| formula | symmetry | system | theory | remark | result |
|---|---|---|---|---|---|
| Cu$_2$HgGeTe$_3$S | #33 | Mg replacing Cu, under the most favorable growth conditions for the defect | ML-r²SCAN+rVV10 with HSE06 band edges | further charges may be stable | formation energy for E$_F$ in the middle of the band gap 0.95 eV |
| ZrRu(100)/LiNbO$_3$(11-20) stack | - | - | ML-r²SCAN+rVV10 | this method failed a lab check | interfacial work of separation 2.48 J/m² |
| Ba$_2$Sr$_2$Pt | #12 | (20-1) slab | ML-r²SCAN+rVV10 | - | work function 2.55 eV |
| wurtz-stannite Cu$_2$CdSiS$_4$ | - | Li replacing Cd | ML-DD-RSH-CAM | further charges may be stable | ε(0/−) − E$_v$ 0.42 eV |
| Zr5Ni3Sn5C4 | R3m | - | ML-r²SCAN | - | ħω_p 3.52 eV |
| Sr8Sn8Mo7SeO48 | P21/c | - | ML-r²SCANh | - | estimated band gap 3.91 eV |
| 1L HfSe$_2$/Cu(100) interface | - | - | ML-r²SCAN+rVV10 | - | unrelaxed work of separation W$_{sep}$ 0.94 J/m² |
| LaMgPd$_2$As$_2$ | #164 | - | ML-r²SCAN | - | shear elastic modulus 33.3 GPa |
| SrCa$_2$PN | #123 | - | ML-r²SCAN | without LO-TO splitting | highest Γ-point phonon frequency 373 cm^-1 |
| Na$_2$MgF$_4$ | #55 | - | ML-r²SCAN | - | m$_h$ 9.0 m_0 |
| IrGe | Pnma | (001) surface | ML-r²SCAN | - | surface energy γ 1.65 J/m² |
| Dy$_4$PtIn | #216 | - | ML-r²SCAN | - | ħω_p 1.51 eV |
| TiPtSn$_2$ | #123 | (212) slab | ML-r²SCAN | - | work function 4.25 eV |
| a-AlBSiON (30.8 at.% Al, 8.9 at.% B, 2.5 at.% Si, 44.5 at.% O and 13.3 at.% N) | - | - | ML-r²SCAN+rVV10 | a learned potential made the glass | per-atom formation energy -2.59 eV per atom |
| K$_2$CdSnTeSeS$_2$ | #8 | - | ML-r²SCAN+rVV10, with PBEsol+U's ε∞ | - | static k value 9.7 |
| Na$_2$NbSbO$_6$ | #148 | N replacing O | ML-r²SCAN with HSE06 band edges | further charges may be stable | ε(0/−) − E$_v$ 2.25 eV |